The following values are all machine-learning estimates of the named functional's results, rather than calculations or measurements. Some random noise has been added.

ML-HSE06 | a single Ni adatom in the first coordination shell of a single Zn adatom in monolayer MoTe2 | pair binding strength (energy by which the neutral pair lies below its separate neutral constituents) | 1.3 eV
ML-HSE06 puts the binding energy (energy released when two neutral defects form a neutral pair) for the Si monovacancy paired with the Ca-on-Si substitution at nearest-neighbour distance in 4H-SiC at 2.9 eV.
We report the ML-HSE06 binding energy (cost of moving the two defects far apart, all species neutral) for a single B interstitial and one Cu atom in an interstitial position on neighbouring sites in rutile TiO2 as about -0.51 eV.
Result for an interstitial C atom and As substituting for O in adjacent positions in the BeO lattice, ML-HSE06 level, binding energy (drop in energy from two distant neutral defects to one neutral pair): 2.60 eV.
Q: What is the ML-HSE06 pair dissociation energy (energy needed to split the neutral pair into isolated neutral defects) for the N-on-F substitution paired with a single Mg atom replacing Ca at nearest-neighbour distance in fluorite CaF2? A: 0.73 eV.
The value we adopt for the ML-HSE06 defect-pair binding energy of Sb on the O sublattice and one Y atom in place of a host Ce atom in adjacent positions in the CeO2 lattice (remark: all defects neutral) is 1.09 eV.
